crystal & theory & remark & electron barrier from the first layer into the second [eV] \\
\hline
Ga$_{0.1875}$Al$_{0.8125}$As/Al$_{0.5625}$In$_{0.4375}$As heterojunction on a (001) In$_{0.9375}$Al$_{0.0625}$As substrate & ML-HSE06 with spin–orbit coupling & this method failed a lab check & -0.10 \\